According to ML-DFT-r2SCAN, BeZn4Si10O25 (space group Ccc2) (remark: without LO-TO splitting) has a highest phonon wavenumber at q = 0 (without LO–TO splitting) of 1266 cm^-1.
At the ML-r²SCAN+rVV10 level, VCr2BO6 (space group P-1) (remark: without LO-TO splitting) shows a highest phonon wavenumber at q = 0 (without LO–TO splitting) of 1007 cm^-1.
According to ML-r²SCANh, NpCa3N4 (space group P6_3/mmc) (remark: without LO-TO splitting) has a highest phonon wavenumber at q = 0 (without LO–TO splitting) of 727 cm^-1.
At the ML-DFT-r2SCAN level, Pd12AlSc2 (space group P2_13) (remark: without LO-TO splitting) shows a highest phonon wavenumber at q = 0 (without LO–TO splitting) of 264 cm^-1.
At the ML-DFT-r2SCAN level, VSb3P6O24 (space group P1) (remark: without LO-TO splitting) shows a highest phonon wavenumber at q = 0 (without LO–TO splitting) of 1267 cm^-1.
At the ML-DFT-r2SCAN level, K2H2S (space group I4/mmm) (remark: without LO-TO splitting) shows a highest phonon wavenumber at q = 0 (without LO–TO splitting) of 2234 cm^-1.
According to ML-DFT-r2SCAN, CaZrO3 (space group R-3) (remark: without LO-TO splitting) has a highest phonon wavenumber at q = 0 (without LO–TO splitting) of 656 cm^-1.
According to ML-HSEsol, TlP3O8 (space group R3) (remark: without LO-TO splitting) has a highest phonon wavenumber at q = 0 (without LO–TO splitting) of 1350 cm^-1.